# Output of a DFT surrogate for known or invented materials (not simulated directly)

1. Ni3C(10-14)/Bi2Te3(0001) interface: ML-r2SCAN+rVV10 with HSE06 band edges (remark: this method failed a lab check) electron Schottky barrier -0.56 eV
2. ScSe(100)/SnF4(001) interface: ML-r2SCAN+rVV10 with HSE06 band edges (remark: this method failed a lab check) electron Schottky barrier -0.01 eV
3. NbIr(110)/hexagonal GaN(11-20) interface: ML-r2SCAN+rVV10 with HSE06 band edges (remark: this method failed a lab check) electron Schottky barrier 1.05 eV
4. P63/mmc Cr2AlC(0001) on P-4m2 Ga2AsP(112) [zincblende (110)]: ML-r2SCAN+rVV10 with HSE06 band edges (remark: this method failed a lab check) electron Schottky barrier 0.77 eV
5. Ag(110)/ThNiSn(110) interface: ML-r2SCAN+rVV10 with HSE06 band edges (remark: this method failed a lab check) electron Schottky barrier -0.01 eV
6. TiN(100)/Sm2O2Se(01-11) interface: ML-r2SCAN+rVV10 with HSE06 band edges (remark: this method failed a lab check; 4f levels left out) electron Schottky barrier 0.69 eV
7. TiAl(001)/NaLuS2(10-14) interface: ML-r2SCAN+rVV10 with HSE06 band edges (remark: this method failed a lab check) electron Schottky barrier 0.32 eV
8. Cmcm Hf3AlN(001) on P42/mbc PdSe(100): ML-r2SCAN+rVV10 with HSE06 band edges (remark: this method failed a lab check) electron Schottky barrier 0.15 eV
9. Mg(0001)/ScAlCO(01-12) interface: ML-r2SCAN+rVV10 with HSE06 band edges (remark: this method failed a lab check) electron Schottky barrier 0.42 eV
10. Nb3Te(100)/RbNdO2(10-14) interface, lattice match 2: ML-r2SCAN+rVV10 with HSE06 band edges (remark: this method failed a lab check; 4f levels left out) electron Schottky barrier 0.87 eV
11. Pd(110)/LaOF(101) interface: ML-r2SCAN+rVV10 with HSE06 band edges (remark: this method failed a lab check) electron Schottky barrier 3.72 eV
12. Mo(110)/In4Sn3O12(100) interface: ML-r2SCAN+rVV10 with HSE06 band edges (remark: this method failed a lab check) electron Schottky barrier -0.70 eV
13. Fm-3m Pt(110) on Fd-3m Gd2Ti2O7(110): ML-r2SCAN+rVV10 with HSE06 band edges (remark: this method failed a lab check; 4f levels left out) electron Schottky barrier 1.34 eV
14. Y2C3(110)/CaF2(111) interface: ML-r2SCAN+rVV10 with HSE06 band edges (remark: this method failed a lab check) electron Schottky barrier 1.99 eV
15. P-3m1 Sc2C(0001) on I-42d MgSiAs2(110): ML-r2SCAN+rVV10 with HSE06 band edges (remark: this method failed a lab check) electron Schottky barrier 0.46 eV
16. Pt(100)/CaZnF4(112) interface: ML-r2SCAN+rVV10 with HSE06 band edges (remark: this method failed a lab check) electron Schottky barrier 3.30 eV
17. ZrRu(110)/CaHCl(001) interface: ML-r2SCAN+rVV10 with HSE06 band edges (remark: this method failed a lab check) electron Schottky barrier 1.20 eV
18. Cu(111)/hexagonal ScN(10-10) interface: ML-r2SCAN+rVV10 with HSE06 band edges (remark: this method failed a lab check) electron Schottky barrier 1.58 eV
19. MoSi2(001)/Cu2HgGeS4(001) interface: ML-r2SCAN+rVV10 with HSE06 band edges (remark: this method failed a lab check) electron Schottky barrier 0.14 eV
20. R-3m Bi4Se3(0001) on Ama2 Sr2SnS4(010): ML-r2SCAN+rVV10 with HSE06 band edges (remark: this method failed a lab check) electron Schottky barrier 2.22 eV
21. RuAl(110)/AgAlTe2(110) interface: ML-r2SCAN+rVV10 with HSE06 band edges (remark: this method failed a lab check) electron Schottky barrier 0.94 eV
22. Ta2Se3(10-1)/KInSe2(11-20) [R-3m] interface: ML-r2SCAN+rVV10 with HSE06 band edges (remark: this method failed a lab check) electron Schottky barrier 0.60 eV
23. LaMg(100)/Th3N4(0001) interface: ML-r2SCAN+rVV10 with HSE06 band edges (remark: this method failed a lab check) electron Schottky barrier 0.42 eV
24. Pm-3m LaPb3(100) on Pnma CuSbS2(001): ML-r2SCAN+rVV10 with HSE06 band edges (remark: this method failed a lab check) electron Schottky barrier 0.50 eV